| Crystal | Theory | Remark | Result |
|---|---|---|---|
| La$_{0.5}$Bi$_{0.5}$YO$_{3}$/LaLuO$_{3}$ heterostructure on BiInO$_{3}$(001) | an ML model of a dielectric-dependent hybrid with spin–orbit coupling | this method failed a lab check | conduction band step from La$_{0.5}$Bi$_{0.5}$YO$_{3}$ to LaLuO$_{3}$ 2.14 eV |
| CaZrO$_{3}$/SrSnO$_{3}$ heterostructure on YScO$_{3}$(001) | an ML model of a dielectric-dependent hybrid with spin–orbit coupling | this method failed a lab check | conduction band step from CaZrO$_{3}$ to SrSnO$_{3}$ -1.98 eV |
| KTa$_{0.5}$Nb$_{0.5}$O$_{3}$/PbSnO$_{3}$ heterostructure on NaNbO$_{3}$(001) | an ML model of a dielectric-dependent hybrid with spin–orbit coupling | this method failed a lab check | conduction band step from KTa$_{0.5}$Nb$_{0.5}$O$_{3}$ to PbSnO$_{3}$ 0.49 eV |
| LaAl0.5Y0.5O3/BiScO3 on Sr0.5Pb0.5HfO3(001) | an ML model of a dielectric-dependent hybrid with spin–orbit coupling | this method failed a lab check | conduction band step from LaAl$_{0.5}$Y$_{0.5}$O$_{3}$ to BiScO$_{3}$ -2.33 eV |
| Ba$_{0.5}$Sr$_{0.5}$Zr$_{0.5}$Ti$_{0.5}$O$_{3}$/LaScO$_{3}$ heterostructure on Ba$_{0.5}$Pb$_{0.5}$TiO$_{3}$(001) | an ML model of a dielectric-dependent hybrid with spin–orbit coupling | this method failed a lab check | conduction band step from Ba$_{0.5}$Sr$_{0.5}$Zr$_{0.5}$Ti$_{0.5}$O$_{3}$ to LaScO$_{3}$ 2.07 eV |
| Sr$_{0.5}$Pb$_{0.5}$Hf$_{0.5}$Ti$_{0.5}$O$_{3}$/KNb$_{0.25}$Sb$_{0.75}$O$_{3}$ heterostructure on CaTiO$_{3}$(001) | an ML model of a dielectric-dependent hybrid with spin–orbit coupling | this method failed a lab check | conduction band step from Sr$_{0.5}$Pb$_{0.5}$Hf$_{0.5}$Ti$_{0.5}$O$_{3}$ to KNb$_{0.25}$Sb$_{0.75}$O$_{3}$ -1.18 eV |
| AgNbO3/BiLuO3 on LaGa0.25Sc0.75O3(001) | an ML model of a dielectric-dependent hybrid with spin–orbit coupling | this method failed a lab check | conduction band step from AgNbO$_{3}$ to BiLuO$_{3}$ 1.74 eV |
| β-Al1.25Ga0.75O3/β-Al1.5In0.5O3 on β-Al0.75Ga1.25O3(001) | an ML model of a dielectric-dependent hybrid with spin–orbit coupling | this method failed a lab check | conduction band step from β-Al$_{1.25}$Ga$_{0.75}$O$_{3}$ to β-Al$_{1.5}$In$_{0.5}$O$_{3}$ -0.40 eV |
| KNbO$_{3}$/Sr$_{0.5}$Ca$_{0.5}$ZrO$_{3}$ heterostructure on LaScO$_{3}$(001) | an ML model of a dielectric-dependent hybrid with spin–orbit coupling | this method failed a lab check | conduction band step from KNbO$_{3}$ to Sr$_{0.5}$Ca$_{0.5}$ZrO$_{3}$ 2.57 eV |
| β-In$_{0.5}$Ga$_{1.5}$O$_{3}$/β-In$_{0.25}$Ga$_{1.75}$O$_{3}$ heterostructure on β-Ga$_{2}$O$_{3}$(001) | an ML model of a dielectric-dependent hybrid with spin–orbit coupling | this method failed a lab check | conduction band step from β-In$_{0.5}$Ga$_{1.5}$O$_{3}$ to β-In$_{0.25}$Ga$_{1.75}$O$_{3}$ 0.17 eV |
| LaLuO$_{3}$/K$_{0.5}$Na$_{0.5}$Nb$_{0.5}$Sb$_{0.5}$O$_{3}$ heterostructure on KNbO$_{3}$(001) | an ML model of a dielectric-dependent hybrid with spin–orbit coupling | this method failed a lab check | conduction band step from LaLuO$_{3}$ to K$_{0.5}$Na$_{0.5}$Nb$_{0.5}$Sb$_{0.5}$O$_{3}$ -2.85 eV |
| AgSbO3/BaSnO3 on KNbO3(001) | an ML model of a dielectric-dependent hybrid with spin–orbit coupling | this method failed a lab check | conduction band step from AgSbO$_{3}$ to BaSnO$_{3}$ 1.63 eV |